crystal & space group & system & theory & lattice contribution to the thermal conductivity [W/m-K] \\
\hline
SrZnCdSbAs & P1 & calculated at 300 K & ML-r2SCAN+rVV10 & 1.21 \\
ZnZrNi$_2$Sb$_2$ & I-42d & calculated at 300 K & ML-r2SCAN & 7.3 \\
KCd$_2$GaTe$_4$ & I-42m & calculated at 300 K & ML-r2SCAN+rVV10 & 0.83 \\
BaKGa$_9$Se$_{15}$ & R3c & calculated at 300 K & ML-r2SCAN & 0.50 \\
BiCoSeO$_6$ & P-31c & calculated at 300 K & ML-r2SCAN+U & 7.6 \\
Sr$_3$Al$_2$CrO$_9$ & P1 & calculated at 300 K & ML-r2SCAN & 2.22 \\
Sc$_3$AsS$_3$ & Cm & calculated at 300 K & ML-r2SCAN+rVV10 & 6.6 \\
Sr$_8$Fe$_2$Ru$_2$S$_{13}$ & C2/m & calculated at 300 K & ML-r2SCAN+U & 1.55 \\
DyLuTaMoO$_7$ & P-1 & calculated at 300 K & ML-r2SCAN & 4.3 \\
SrNbMoO$_6$ & P1 & calculated at 300 K & ML-r2SCAN+U & 3.07 \\
Hg$_2$SnSe$_4$ & I-4 & calculated at 300 K & ML-r2SCAN+rVV10 & 0.96 \\
Fe$_{4}$Au$_{3}$DyO$_{12}$ & No. 204 & T/K = 300 & ML-r2SCAN+U & 3.9 \\
Cu$_2$CdSnTe$_2$S$_2$ & C2 & calculated at 300 K & ML-r2SCAN+rVV10 & 4.3 \\
Cs$_3$TaTe$_4$ & Pnma & calculated at 300 K & ML-r2SCAN+rVV10 & 0.37 \\
NiAl$_{31}$O$_{48}$ & P1 & calculated at 300 K & ML-r2SCAN & 14.9 \\
MgZn(SeO$_4$)$_2$ & I-4m2 & calculated at 300 K & ML-r2SCAN+U & 2.00 \\
Ba$_3$Sr$_3$Ga$_4$Mo$_2$O$_{18}$ & P-3m1 & calculated at 300 K & ML-r2SCAN & 1.82 \\
TlYSe$_2$ & R-3m & calculated at 300 K & ML-r2SCAN+rVV10 & 1.66 \\
Gd$_3$(BO$_3$)S$_3$ & P-1 & calculated at 300 K & ML-r2SCAN & 2.78 \\
Rb$_2$Ca$_2$ZnGe$_6$P$_8$ & Cm & calculated at 300 K & ML-r2SCAN+rVV10 & 2.04 \\
Mg$_7$CuSi$_2$Ir$_2$O$_{15}$ & C2/m & calculated at 300 K & ML-r2SCAN & 8.7 \\
La$_3$Sc$_2$AuO$_9$ & R-3 & calculated at 300 K & ML-r2SCAN & 2.24 \\
Y3NiGaS7 & P63 & at 300 K & ML-r2SCAN & 1.90 \\
Bi$_2$Ge$_3$Se$_6$ & Cm & calculated at 300 K & ML-r2SCAN & 1.08 \\
FrSmMnSe$_3$ & Cmcm & calculated at 300 K & ML-r2SCAN+rVV10 & 1.32 \\
Er$_2$Sn$_2$O$_7$ (erbium stannate) & Fd-3m & calculated at 300 K & ML-r2SCAN & 3.05 \\
TiPt$_2$O$_6$ & P-31m & calculated at 300 K & ML-r2SCAN+U & 20.2 \\
Cd$_3$ScRhO$_6$ & R-3c & calculated at 300 K & ML-r2SCAN & 6.6 \\
Ni(HSeO$_3$)$_2$ & P2$_1$/c & calculated at 300 K & ML-r2SCAN+rVV10 & 3.00 \\
SnPO$_3$F (tin(II) monofluorophosphate) & P2$_1$/c & calculated at 300 K & ML-r2SCAN+rVV10 & 1.41 \\
Si$_3$SP$_2$ & P6$_3$/mmc & calculated at 300 K & ML-r2SCAN+rVV10 & 43 \\
Sr2MnZrSe5 & Cmc21 & at 300 K & ML-r2SCAN & 1.01 \\